Estimates for ideal, clean interfaces

ML-predicted r2SCAN+rVV10 gives AgAlO<sub>2</sub>(10-10) on CsAu(110) a work of separation of 0.6 J/m2. ML-predicted r2SCAN+rVV10 predicts that Ti<sub>3</sub>O(0001) on SrCuAs(0001) (remark: this method failed a lab check: work of separation) has a work of separation of 1 J/m2. ML-predicted r2SCAN+rVV10 gives RuO<sub>2</sub>(101) on Ni<sub>2</sub>Ge(101) a work of separation of 2.2 J/m2. ML-predicted r2SCAN+rVV10 gives NbO(110) on HoTe(100) a work of separation of 1.5 J/m2. ML-predicted r2SCAN+rVV10 predicts that AgCuS(100) on Ag<sub>3</sub>AsS<sub>4</sub>(010) has a work of separation of 0.6 J/m2. ML-predicted r2SCAN+rVV10 predicts that Ac(111) on Ag<sub>3</sub>Sn(100) has a work of separation of 1.9 J/m2. ML-predicted r2SCAN+rVV10 gives NbTe<sub>2</sub>(20-1) on hexagonal C(0001) a work of separation of 0.3 J/m2. ML-predicted r2SCAN+rVV10 predicts that ScPt(110) on KErTe<sub>2</sub>(10-11) (remark: this method failed a lab check: work of separation) has a work of separation of 0.8 J/m2. ML-predicted r2SCAN+rVV10 gives Ni<sub>3</sub>Sn<sub>4</sub>(001) on MoSi<sub>2</sub>(001) a work of separation of 2.3 J/m2. ML-predicted r2SCAN+rVV10 gives TlBr(110) on CaGeN<sub>2</sub>(001) a work of separation of 0.9 J/m2. ML-predicted r2SCAN+rVV10 gives NiAl(110) in contact with HfSiO<sub>4</sub>(100) (remark: this method failed a lab check: a work of adhesion's change between two substrates) a work of separation of 0.8 J/m2. ML-predicted r2SCAN+rVV10 predicts that CuAu(101) in contact with Pd-terminated PdCoO<sub>2</sub>(0001) (remark: this method has passed no lab check, and failed one on pairs that react) has a work of separation of 3.7 J/m2.